Surrogate-model predictions

With surrogate HSE06, we obtain for the Pd_Si-Na_i complex in silicon a stabilization energy of the pair in Pd_Si(-1) + Na_i(+1) + e⁻ → Pd_Si–Na_i(-1) of 0.78 eV.

With ML-predicted HSE06, we obtain for a complex of a nickel atom at an interstitial site and an extra, interstitial oxygen atom in beta-Ga2O3 an energy lowering upon pairing, Ni_i(0) + O_i(-2) → Ni_i–O_i(-2) of 0.78 eV.

Calculations on silver at a hafnium site paired with strontium on the hafnium site in ferroelectric orthorhombic HfO2 with ML-predicted HSE06 (remark: shallow levels aren't counted) yield a thermodynamic charge transition level (0/-1) from the valence band of 0.89 eV.

With ML-estimated r2SCAN, we obtain for interstitially diffusing C [0] in CdTe [F-43m] (zinc-blende) a diffusion barrier of 0.69 eV.

Calculations on interstitial Co atoms [+1] in GaP [F-43m] (zinc-blende) with surrogate r2SCAN yield a migration barrier of 0.7 eV.

Calculations on the Ag-on-B substitution in the first coordination shell of H at an interstitial site in bulk hexagonal BN with surrogate HSE06 yield a charge-conserving binding energy for Ag_B(0) + H_i(+1) → Ag_B–H_i(+1) of 2.03 eV.

Calculations on K on Si's site next to interstitial Li in sinoite (Si2N2O) with estimated HSE06 (remark: shallow levels aren't counted) yield a position of the -1/-2 level above the VBM of 2.6 eV.

With ML-HSE06, we obtain for Lu on the W site paired with substitutional Na on the W sublattice in 2H-WS2 [P63/mmc] a charge-conserving binding energy for Lu_W(-1) + Na_W(-2) → Lu_W–Na_W(-3) of -0.38 eV.

Calculations on sulfur at an oxygen site beside a B_Ge substitution in alpha-quartz GeO2 with ML-HSE06 yield a Fermi-level-dependent binding energy at the conduction band's bottom of 0.6 eV.

With surrogate HSE06, we obtain for one H atom in an interstitial position directly beside interstitial Co in zircon (ZrSiO4) a charge-neutral pair binding energy of 2.76 eV.

Calculations on Si at a C site next to interstitial Na in diamond with estimated HSE06 yield a binding energy (positive if they attract) (Si_C(0) + Na_i(+1) → Si_C–Na_i(+1)) of -0.18 eV.

With ML-HSE06, we obtain for substitutional Re on the Mo site as a nearest neighbour of the Ge_Mo substitutional defect in 2H-MoS2 a complex binding energy with E_F at the valence band's top of 0.09 eV.

Calculations on a single Li interstitial immediately neighbouring a single Ca atom replacing Si in α-quartz SiO2 with surrogate HSE06 (remark: shallow levels aren't counted) yield a transition level above valence band (0/-1) of 2.15 eV.

Calculations on a nearest-neighbor pair of Sn on the Al site and substitutional Si on the Al sublattice in θ-Al2O3 with estimated HSE06 yield a pair binding energy at total charge 0 of 0.81 eV.

With ML-estimated HSE06, we obtain for Ti in place of one Ga atom beside a Si_Ga substitution in wurtzite GaN a binding energy with the Fermi level at mid-gap of -0.43 eV.

With ML-HSE06, we obtain for substitutional P on the O site with a single Ga atom replacing O as its nearest neighbour in MgO [Fm-3m] a binding energy (positive if they attract) (Ga_O(+1) + P_O(0) → Ga_O–P_O(+1)) of 2.46 eV.

With surrogate HSE06, we obtain for Zr on the Zn sublattice next to Si substituting for Zn in wurtzite ZnO [P63mc] a binding energy (positive if they attract) (Fermi level at the valence band's top) of -1.65 eV.

Calculations on Ge on the C sublattice directly beside the F_C substitutional defect in 4H-SiC with estimated HSE06 (remark: shallow levels aren't counted) yield a ε(0/-1) − E_V of 2.94 eV.

With ML-estimated HSE06 hybrid DFT, we obtain for a Li atom occupying an Al lattice site adjacent to vanadium at an interstitial site in wurtzite AlN [No. 186] a complex binding energy (Li<sub>Al</sub><sup>-2</sup> + vanadium<sub>i</sub><sup>+2</sup> -> (Li<sub>Al</sub>–vanadium<sub>i</sub>)<sup>0</sup>, positive if bound) of 3.21 eV.

With ML-estimated r2SCAN, we obtain for interstitial Se, q = 0 in InGaZnO4 (ordered crystalline) a migration barrier of 0.6 eV.

Calculations on the first-neighbour pair formed by the Si_In substitutional defect and one Y atom in place of a host In atom in zinc-blende InP [F-43m] with surrogate HSE06 yield a pair binding energy for a Fermi level at the conduction band's bottom of 0.07 eV.

Calculations on Sn on La's site next to a vacancy of O in hexagonal La2O3 [P-3m1] with ML-HSE06 (remark: shallow levels aren't counted) yield a -2/-3 ionization level above the VBM of 4.61 eV.

With surrogate HSE06, we obtain for a nearest-neighbor pair of interstitial Cr and substitutional P on the O sublattice in rhombohedral LaAlO3 a neutral complex dissociation energy of 2.61 eV.

With ML-predicted HSE06, we obtain for the Ta_Zr-W_Hf pair in Hf0.5Zr0.5O2 in hafnia's polar orthorhombic form, with Hf and Zr in alternate (001) planes a binding energy (positive if they attract) (between neutral defects) of 0.29 eV.

With ML-estimated HSE06, we obtain for the P_Zr-Si_Zr complex in monoclinic ZrO2 (remark: shallow levels aren't counted) a ε(-3/-4) − E_V of 5.17 eV.

With ML-predicted HSE06, we obtain for W on Al's site next to interstitial Ni in zinc-blende AlAs a binding energy evaluated at mid-gap of 0.33 eV.

With ML-HSE06, we obtain for a single Y atom replacing Ca in the first coordination shell of N occupying one F site in fluorite CaF2 (remark: shallow levels aren't counted) a ε(+2/+1) − E_V of 2.46 eV.

Calculations on aluminum at the scandium position adjacent to an interstitial vanadium atom in cubic Sc2O3 [#206] with surrogate HSE06 (remark: shallow levels aren't counted) yield a (+1/+2) level's depth below the conduction band minimum of 2.16 eV.

Calculations on As migration by the interstitial mechanism in ZnS [F-43m] (zinc-blende, charge -1) with surrogate r2SCAN yield an activation energy for migration of 0.89 eV.

With ML-HSE06, we obtain for the Mg-on-Ti substitution next to a single C atom replacing O in rutile TiO2 [P42/mnm] a binding energy (positive if they attract) (between neutral defects) of 4.75 eV.

With ML-HSE, we obtain for the complex formed by N at a substitutional site and vanadium at a substitutional site in diamond-cubic Ge a binding energy (Fermi level at the conduction band minimum, energy cost of separating the pair) of 0.85 eV.

With surrogate HSE06, we obtain for Ge substituting for In beside a Be atom occupying an In site in bixbyite In2O3 a fixed-charge binding energy (q = 0) of 0.44 eV.